ML estimates for materials that may not exist (not calculations).

compound  space group  case  theory  E_vac − EF [eV]
Sc3NbTc4  Im-3m  (100) surface  ML-DFT (r2SCAN)  3.4
LaIrGa3 (111)  Pbcm, no. 57  -  ML-DFT (r2SCAN)  3.5
Ti2Sn8Pd5Pt5 (131)  Cmmm, no. 65  -  ML-DFT (r2SCAN)  4.5
Zr4AlN2 (023)  Cmcm, no. 63  -  ML-DFT (r2SCAN)  3.4
CuAsTe  P213  (100) surface  ML-DFT (r2SCAN)  4.8
Zr5PdSb3 (11-20)  P6_3/mcm, no. 193  -  ML-DFT (r2SCAN)  3.9
Sr5Ga2As6  Pbam  (041) surface  ML-DFT (r2SCAN)  3.7
SbPtS  P213  (210) surface  ML-DFT (r2SCAN)  4.9